Output of a DFT surrogate for known or invented materials (not calculations).

A (023)-oriented surface of Cs1 S2 Se1 V1 (P-1) was studied in ML-r2SCAN+rVV10, where its E_surf equals 0.2 J/m². Within ML-r2SCAN+rVV10, the (110) surface of Sc5Cu4Ag (P4/mmm) is found to have an E_surf of 1.5 J/m². Within ML-r²SCAN, a (100)-oriented surface of ordered YGa0.5Al0.5 (P21/m) is found to have an E_surf of 0.9 J/m². Within ML-PBEsol, a (102)-oriented surface of O1 Pd1 Sc1 Y2 (P4/mmm) is found to have an E_surf of 1.3 J/m².